Estimates for ideal, clean interfaces

| Crystal | Functional | Work per unit area to separate the interface into two free surfaces [J/m²] |
|---|---|---|
| R-3m LaCuO2(11-20) on I41/amd ScPO4(110) | estimated r2SCAN+rVV10 | 0.69 |